Machine-learning estimates, not calculations

Crystal & Theory & Remark & Work of separation W$_{sep}$ [J m⁻²] \\
\hline
Fm-3m NaH(100) on Immm LiC(101) & estimated r2SCAN+rVV10 & - & 0.46 \\
hexagonal Zr(10$\bar{1}$0)/cubic Nb$_3$Al$_2$C(100) & estimated r2SCAN+rVV10 & - & 4.5 \\
LiYF$_4$(101) with an Ag(001) overlayer & estimated r2SCAN+rVV10 & this method failed a lab check: a work of adhesion's change between two substrates & 0.4 \\
P63/mmc SrAgP(0001) on F-43m BN(111)B & estimated r2SCAN+rVV10 & - & 1.73 \\
D022 NbGa$_3$(001)/hexagonal Nb$_5$N$_6$(0001) & estimated r2SCAN+rVV10 & - & 2.2 \\
orthorhombic HfSi(110)/hexagonal Ti(0001) & estimated r2SCAN+rVV10 & - & 3.88 \\
Fm-3m Rh2P(110) on P-43m Cu3VS4(110) & estimated r2SCAN+rVV10 & this method failed a lab check: work of separation & 1.42 \\
monoclinic Pd$_7$Se$_2$(100)/tetragonal TiSb$_2$(112) & estimated r2SCAN+rVV10 & - & 2.61 \\
Fm-3m Cu(100) on Fm-3m HfO2(110) & estimated r2SCAN+rVV10 & this method failed a lab check: work of separation & 1.28 \\
rhombohedral Bi$_3$Se$_4$(0001)/chalcopyrite CuAlTe$_2$(110) & estimated r2SCAN+rVV10 & this method failed a lab check: work of separation & 0.46 \\
cubic PbTiO$_3$(100)/cubic TlBr(100) & estimated r2SCAN+rVV10 & - & 0.51 \\
Mo-terminated Mo$_3$Si(110) with a Ce(001) overlayer & estimated r2SCAN+rVV10 & this method has passed no lab check, and failed one on pairs that react & 3.86 \\
orthorhombic SrNbO$_3$(010)/tetragonal TaAs(001) & estimated r2SCAN+rVV10 & - & 3.31 \\
Pm-3m ScPt(110) on Fd-3m YRh2(110) & estimated r2SCAN+rVV10 & - & 3.2 \\
fcc Ni(111)/cubic LaP(100) & estimated r2SCAN+rVV10 & this method failed a lab check: work of separation & 2.51 \\
MgCO$_3$(10$\bar{1}$4) with a Cr(110) overlayer & estimated r2SCAN+rVV10 & this method failed a lab check: a work of adhesion's change between two substrates & 0.71 \\
orthorhombic ScGe$_2$(021)/orthorhombic SrHfO$_3$(001) & estimated r2SCAN+rVV10 & this method failed a lab check: work of separation & 1.12 \\
hexagonal Co(10$\bar{1}$0)/cubic TiPtSn(110) & estimated r2SCAN+rVV10 & this method failed a lab check: work of separation & 3.39 \\
Ta$_2$C(01$\bar{1}$2) with a Rh(111) overlayer & estimated r2SCAN+rVV10 & this method has passed no lab check, and failed one on pairs that react & 4.78 \\
cubic ZrN(100)/tetragonal HfO$_2$(001) & estimated r2SCAN+rVV10 & this method failed a lab check: work of separation & 2.01 \\
P21/m TaSe3(001) on P63/mmc Mg(0001) & estimated r2SCAN+rVV10 & - & 0.97 \\
R-3m SrSn2As2(0001) on F-43m CdSe(110) & estimated r2SCAN+rVV10 & this method failed a lab check: work of separation & 0.31 \\
ε-Cu$_{15}$Si$_4$(100)/bcc Mo(100) & estimated r2SCAN+rVV10 & - & 4.21 \\
monoclinic Pt$_3$Si(11$\bar{1}$)/tetragonal TiSb$_2$(112) & estimated r2SCAN+rVV10 & - & 2.59 \\